Machine-learning estimates, not calculations

| compound | method | remark | ideal work of separation [J/m²] |
|---|---|---|---|
| vanadium monoboride (101) (CrB structure) covered by lead (111) | surrogate r²SCAN+rVV10 | this method has passed no lab check, and failed one on pairs that react | 1.87 |
| CsCl-type SmRh (111)/β-PbF2 (111) interface | surrogate r²SCAN+rVV10 | this method failed a lab check: work of separation | 1.89 |
| Nb-terminated niobium diboride (0001) (aluminium diboride structure) covered by gold (001) | surrogate r²SCAN+rVV10 | this method has passed no lab check, and failed one on pairs that react | 4.31 |
| Fm-3m ThN(100) on P6/mmm YSi2(10-10) | surrogate r²SCAN+rVV10 | - | 1.9 |
| rhombohedral bismuth ferrite (11-20)/orthorhombic lanthanum gallate (001) interface | surrogate r²SCAN+rVV10 | - | 2.88 |
| cubic Ta3Al2C (110)/η′-Cu6Sn5 (100) interface | surrogate r²SCAN+rVV10 | - | 3.07 |
| rhombohedral boron subphosphide (10-11)/rhombohedral ZnPtF6 (01-12) interface | surrogate r²SCAN+rVV10 | - | 2.2 |
| tetragonal Ta2Ni (110)/orthorhombic Ge2ON2 (110) interface | surrogate r²SCAN+rVV10 | this method failed a lab check: work of separation | 3.78 |
| P4/mmm FePd(001) on P63/mmc Mg(10-10) | surrogate r²SCAN+rVV10 | - | 2.78 |
| B2 TiRe (110)/orthorhombic tantalum(V) nitride (001) interface | surrogate r²SCAN+rVV10 | this method failed a lab check: work of separation | 3.52 |
| P6322 Ni3N(0001) on P63/mmc Ru(0001) | surrogate r²SCAN+rVV10 | - | 5.31 |
| P63mc PbI2(0001) on C2/c VS4(11-1) | surrogate r²SCAN+rVV10 | - | 0.23 |
| orthorhombic vanadium monoboride (010)/cubic zinc sulfide (110) interface | surrogate r²SCAN+rVV10 | this method failed a lab check: work of separation | 2.06 |
| L12 NbIr3 (100)/cubic platinum diphosphide (100) interface | surrogate r²SCAN+rVV10 | this method failed a lab check: work of separation | 4.53 |
| cubic HfW2 (111)/hexagonal praseodymium bromide (11-20) interface | surrogate r²SCAN+rVV10 | this method failed a lab check: work of separation | 1.06 |
| fcc lead (111)/tetragonal zirconium dihydride (101) interface | surrogate r²SCAN+rVV10 | - | 1.44 |
| P63/mmc Ti3Al(0001) on P42/ncm AuBr(001) | surrogate r²SCAN+rVV10 | this method failed a lab check: work of separation | 1.9 |
| CsCl-type SmRh (110)/tetragonal barium peroxide (001) interface | surrogate r²SCAN+rVV10 | this method failed a lab check: work of separation | 3.24 |
| hexagonal chromium aluminum carbide (10-10)/cubic argon (100) interface | surrogate r²SCAN+rVV10 | this method failed a lab check: work of separation | 0.18 |
| B-terminated tantalum diboride (0001) (aluminium diboride structure) covered by nickel (111) | surrogate r²SCAN+rVV10 | this method has passed no lab check, and failed one on pairs that react | 4.43 |
| rock-salt erbium arsenide (100)/orthorhombic palladium diselenide (001) interface | surrogate r²SCAN+rVV10 | this method failed a lab check: work of separation | 0.87 |
| fcc aluminum (100)/monoclinic Ga4GeO8 (20-1) interface | surrogate r²SCAN+rVV10 | this method failed a lab check: work of separation | 0.81 |
| orthorhombic chrome carbide (100)/cubic ScPd3 (100) interface | surrogate r²SCAN+rVV10 | - | 3.83 |
| tetragonal dimolybdenum boride (001)/orthorhombic potassium niobate (010) interface | surrogate r²SCAN+rVV10 | this method failed a lab check: work of separation | 1.79 |